Machine-learning estimates for known or invented materials (not first-principles results)

crystal & space group & functional & reflectance at 450 nm [%] \\
\hline
La$_2$Cu$_3$Ag$_2$ & C2/m, monoclinic & ML-r²SCAN & 47.2 \\
YVTiRu$_2$ & I-4m2, tetragonal & ML-r²SCAN & 53.9 \\
Pd$_4$GaSn$_5$ & C2/m, monoclinic & ML-r²SCAN & 61.7 \\
Mn3AlSi2 & P4mm & ML-r²SCAN & 48.3 \\
Mn5Zn8Ge8Pd5Rh2 & P4/nmm & ML-r²SCAN & 50.0 \\
Rh$_3$Ir$_2$ & P2$_1$/m, monoclinic & ML-r²SCAN & 77.5 \\
Sc$_3$CoNi & Imma, orthorhombic & ML-r²SCAN & 50.7 \\
Ba2RhAgN & P4/mmm & ML-r²SCAN & 44.6 \\
Mg$_3$Sc$_{13}$Te$_{16}$S$_2$ & C2/m, monoclinic & ML-r²SCAN & 33.1 \\
BaAuAl4Si2 & R-3m & ML-r²SCAN & 47.8 \\
Ca$_5$Ga$_4$Pd & P4/mmm, tetragonal & ML-r²SCAN & 49.1 \\
SrCa$_2$TaO & P-3m1, trigonal & ML-r²SCAN & 44.3 \\
Sr$_2$AlGe$_3$ & Cm, monoclinic & ML-r²SCAN & 46.6 \\
ScPd$_6$P$_4$ & P-6m2, hexagonal & ML-r²SCAN & 42.6 \\
Cu3Au2Zn8 & Cmmm & ML-r²SCAN & 66.9 \\
Cu$_4$NiB$_4$Pd$_{14}$Ru & P1, triclinic & ML-r²SCAN & 55.2 \\
Sc$_3$Ru$_3$Ga$_8$ & Immm, orthorhombic & ML-r²SCAN & 48.8 \\
Pt$_7$InB$_2$ & C222, orthorhombic & ML-r²SCAN & 53.2 \\
ReCo$_2$Pt & I4/mmm, tetragonal & ML-r²SCAN & 64.1 \\
Sr$_3$Au$_3$Zn & C2/m, monoclinic & ML-r²SCAN & 51.1 \\
Mg$_2$GeNb$_3$ & R-3m, rhombohedral & ML-r²SCAN & 53.5 \\
La$_3$TiNbRh$_3$N$_4$ & P-4m2, tetragonal & ML-r²SCAN & 42.5 \\
MgRh2Sb & Fm-3m & ML-r²SCAN & 42.3 \\
Ba$_2$RuIrN & P4/mmm, tetragonal & ML-r2SCAN+rVV10 & 45.3 \\
MoOsB$_4$ & P-6m2, hexagonal & ML-r²SCAN & 43.9 \\
Sc$_4$MoIr$_5$ & P4/mmm, tetragonal & ML-r²SCAN & 43.6 \\
VWAl6 & Cmmm & ML-r²SCAN & 51.3 \\
Y$_3$Mg$_3$PtAgZn & P-6, hexagonal & ML-r²SCAN & 58.6 \\
V$_2$TiIr$_3$Ge$_3$ & Fm-3m, cubic & ML-r²SCAN & 54.7 \\
Pd$_8$InTe$_2$ & C2/m, monoclinic & ML-r²SCAN & 51.3 \\
Ba$_2$IrGa$_3$ & P6$_3$/mmc, hexagonal & ML-r²SCAN & 45.5 \\
MnRh$_2$Ir & P4/mmm, tetragonal & ML-r²SCAN & 68.3 \\